Learned estimates of DFT results for known or invented materials:

ML-r2SCAN run on CrP2 on Si(110), with segregated N finished: interfacial energy per unit area (γ_int) = 0.7 J m-2
ML-r2SCAN run on Cr2Ni5Ru intermetallic (space group Immm) (remark: without LO-TO splitting) finished: maximum zone-center phonon frequency (no LO-TO splitting) = 290 1/cm
ML-r2SCAN with hybrid band edges run on 4H-SiC channel with a Ga0.7Nb0.3O1.8 dielectric (remark: a learned potential made the glass; this method failed a lab check) finished: conduction band offset (barrier for electrons) = -0.1 eV
ML-r2SCAN+rVV10 run on C13H15NO2 (space group P63/m) finished: K0 = 12 GPa
ML-r2SCAN+rVV10 with HSE06 band edges run on Pb(001) on YF3(111) (β-YF3 structure) finished: electron Schottky barrier = 4.0 eV
ML-r2SCAN run on zirconium tantalum germanide (Zr2TaGe2) (space group P4/mbm), (100) facet finished: surface formation energy = 2.2 J m-2
ML-r2SCAN run on CoNi2Cu intermetallic (space group P-6m2) finished: formation energy = 0.1 eV per atom
ML-r2SCAN run on calcium bismuth oxide (CaBiO3) (space group C2/m) finished: εs = 30
ML-r2SCAN and r2SCAN+rVV10 run on CsCOF3 (space group P21/c) finished: εs = 4.7
ML-r2SCAN run on radium lead oxide (Ra2Pb3O8) (space group C2/m), (100) facet, from the bulk band edges finished: ionization potential (IP) = 3.3 eV
ML-r2SCAN+rVV10 run on silver bismuth yttrium telluride (Ag2BiYTe4) (space group P21), (100) facet finished: ionization potential (IP) = 5.2 eV
ML-r2SCAN with HSE06 band edges run on Ba2O(CN2) (space group P-1), N_{i} (remark: further charges may be stable) finished: E(+/0) - E_VBM = 1.3 eV
ML-HSE06 run on magnesium molybdenum oxide (MgMoO3) (space group P21/c), (010) facet, from the bulk band edges finished: ionization potential (IP) = 5.2 eV
ML-r2SCAN run on interface between SbZr and HfO2, interfacial oxygen 7 nm⁻² (remark: a learned potential made the glass; this method failed a lab check) finished: effective work function = 4.0 eV
ML-r2SCAN run on interface between crystalline Ti and ZrO2, interfacial oxygen 2 nm⁻² (remark: a learned potential made the glass; this method failed a lab check) finished: effective work function = 3.5 eV
ML-DD-RSH-CAM run on sodium silver oxide (Na3AgO2) (space group Ibam), H_{i} (remark: further charges may be stable) finished: E(+/0) - E_VBM = 2.5 eV
ML-r2SCAN run on barium zinc oxide (BaZnO2) (space group P-4m2), (112) facet finished: ionization potential (IP) = 3.9 eV
ML-r2SCAN+rVV10 run on monolayer GeS on Cu(110) finished: rigid work of separation = 1.7 J m-2
ML-r2SCAN+rVV10 run on Ca3YMg9NiSn6 (space group I4/mcm) finished: modulus of rigidity (G) = 33 GPa
ML-r2SCAN+rVV10 run on amorphous Al53Mg24Ti23 oxide (remark: a learned potential made the glass) finished: mass density ρm = 3.3 g cm⁻³
ML-HSE06 run on Sr2Sn3O8 (space group Cmm2) finished: εs = 10
ML-HSE06 run on Si–Te–S glass (45 at.% Si, 20 at.% Te and 35 at.% S) (remark: a learned potential made the glass) finished: estimated band gap (tail states excluded) = 2.4 eV
ML-r2SCAN run on Na3TiFeO12 (space group P21) finished: K0 = 42 GPa
ML-r2SCAN run on Hf6N (space group Pmma), (201) surface finished: surface formation energy = 2.2 J m-2
ML-r2SCAN run on amorphous SiO2/HfO2 with an oxide layer of 75% Cs and 25% V (remark: a learned potential made the glass; this method failed a lab check; the HfO2 is largely crystalline) finished: gate threshold voltage shift = -1.72 V
ML-r2SCAN+rVV10 with HSE06 band edges run on Hf-terminated SrHfO3 (010) covered by Zn (0001) finished: electron Schottky barrier = 2.4 eV
ML-HSE06 + SOC run on In0.75Ga0.25As/In0.625Al0.375As0.8125Sb0.1875 on Hg0.25Mg0.75Se(001) (remark: this method failed a lab check) finished: Ec(second layer) - Ec(first layer) = 0.5 eV
ML-r2SCAN run on AsRh2Ga3 (space group P4/mmm) finished: K0 = 136 GPa
ML-r2SCAN and r2SCAN+rVV10 run on bismuth indium sulfide (BiInS3) (space group Ama2) finished: εs = 23
ML-r2SCAN run on TlH2Cl3 (space group C2/c) finished: formation energy = -0.8 eV per atom
ML-r2SCAN run on Sc2Ni3Ge5 (space group Ibam) finished: formation energy = -0.5 eV per atom
ML-r2SCAN+rVV10 with HSE06 band edges run on cubic Pd3Sn (111)/cubic CaO (100) stack (remark: this method failed a lab check) finished: electron Schottky barrier = 3.0 eV